Neural-network predictions (not first-principles results).

## glassy (TeO2)0.54(La2O3)0.27(Bi2O3)0.19
ML-r²SCAN results
remark: a learned potential made the glass
zero-frequency dielectric constant: 19.4

## glassy Al0.65Bi0.35O0.9N0.4
ML-r²SCAN results
remark: a learned potential made the glass
zero-frequency dielectric constant: 15.4

## amorphous Si78Hf22 oxynitride with 37% N
ML-r²SCAN results
remark: a learned potential made the glass
zero-frequency dielectric constant: 8.1

## glassy (In2O3)0.399(ZnO)0.406(HfO2)0.14(SnO2)0.056
ML-r²SCAN results
remark: a learned potential made the glass
zero-frequency dielectric constant: 16.2

## amorphous Ca51B49 oxynitride with 64% N
ML-r²SCAN results
remark: a learned potential made the glass
zero-frequency dielectric constant: 11.0

## glassy SnO2–SiO2 (81 mol% SnO2, 19 mol% SiO2)
ML-r²SCAN results
remark: a learned potential made the glass
zero-frequency dielectric constant: 12.6

## glassy (In2O3)0.307(MgO)0.458(SnO2)0.235
ML-r²SCAN results
remark: a learned potential made the glass
zero-frequency dielectric constant: 14.2

## La0.42Al0.39Ti0.19O1.59 glass
ML-r²SCAN results
remark: a learned potential made the glass
zero-frequency dielectric constant: 18.0

## glassy (Nb2O5)0.515(SiO2)0.394(TiO2)0.091
ML-r²SCAN results
remark: a learned potential made the glass
zero-frequency dielectric constant: 15.5

## amorphous Ti85Bi9W6 oxide
ML-r²SCAN results
remark: a learned potential made the glass
zero-frequency dielectric constant: 31.4

## amorphous S14Te21P11Sb54
ML-r²SCAN results
remark: a learned potential made the glass
zero-frequency dielectric constant: 41.6

## glassy (Bi2O3)0.528(Ta2O5)0.358(TiO2)0.113
ML-r²SCAN results
remark: a learned potential made the glass
zero-frequency dielectric constant: 26.5

## amorphous Al79Ni21 oxide
ML-r²SCAN results
remark: a learned potential made the glass
zero-frequency dielectric constant: 9.2

## glassy (SiO2)0.622(B2O3)0.22(BaO)0.159
ML-r²SCAN results
remark: a learned potential made the glass
zero-frequency dielectric constant: 5.41

## glassy Ge31Te60Se9 (at.%)
ML-r²SCAN results
remark: a learned potential made the glass
zero-frequency dielectric constant: 24.3

## glassy (HfO2)0.564(La2O3)0.188(Nb2O5)0.154(TiO2)0.094
ML-r²SCAN results
remark: a learned potential made the glass
zero-frequency dielectric constant: 21.9

## glassy Ga42Ag31Te27 (at.%)
ML-r²SCAN results
remark: a learned potential made the glass
zero-frequency dielectric constant: 22.9

## glassy Y2O3–TiO2 (69.5 mol% Y2O3, 30.5 mol% TiO2)
ML-r²SCAN results
remark: a learned potential made the glass
zero-frequency dielectric constant: 19.8

## glassy (HfO2)0.729(La2O3)0.176(WO3)0.094
ML-r²SCAN results
remark: a learned potential made the glass
zero-frequency dielectric constant: 20.4

## glassy Ta2O5–SiO2–WO3 (63.9 mol% Ta2O5, 31.1 mol% SiO2, 4.9 mol% WO3)
ML-r²SCAN results
remark: a learned potential made the glass
zero-frequency dielectric constant: 14.3

## amorphous Te52B24Ga14Al10 oxide
ML-r²SCAN results
remark: a learned potential made the glass
zero-frequency dielectric constant: 12.9

## amorphous Hf50Zr38Si12 oxynitride with 35% N
ML-r²SCAN results
remark: a learned potential made the glass
zero-frequency dielectric constant: 22.9

## glassy Al0.64La0.36O0.75N0.5
ML-r²SCAN results
remark: a learned potential made the glass
zero-frequency dielectric constant: 16.8

## glassy P15Te26Se59 (at.%)
ML-r²SCAN results
remark: a learned potential made the glass
zero-frequency dielectric constant: 17.1

## glassy Ge49Si18S33 (at.%)
ML-r²SCAN results
remark: a learned potential made the glass
zero-frequency dielectric constant: 15.0

## amorphous Hf67N33 oxide
ML-r²SCAN results
remark: a learned potential made the glass
zero-frequency dielectric constant: 16.7

## glassy (ZnO)0.455(WO3)0.254(GeO2)0.233(In2O3)0.058
ML-r²SCAN results
remark: a learned potential made the glass
zero-frequency dielectric constant: 11.6

## glassy (In2O3)0.342(HfO2)0.55(ZnO)0.107
ML-r²SCAN results
remark: a learned potential made the glass
zero-frequency dielectric constant: 17.5

## amorphous Sn59Ga22Zn19 oxide
ML-r²SCAN results
remark: a learned potential made the glass
zero-frequency dielectric constant: 14.1

## amorphous Si78Ni22 oxynitride with 75% N
ML-r²SCAN results
remark: a learned potential made the glass
zero-frequency dielectric constant: 8.7

## glassy In2O3–SnO2–ZnO (39.9 mol% In2O3, 30.8 mol% SnO2, 29.4 mol% ZnO)
ML-r²SCAN results
remark: a learned potential made the glass
zero-frequency dielectric constant: 15.6

## glassy Zr70C23H7 (at.%, mass density 2.221 g cm⁻³)
ML-r²SCAN results
remark: a learned potential made the glass
zero-frequency dielectric constant: 17.0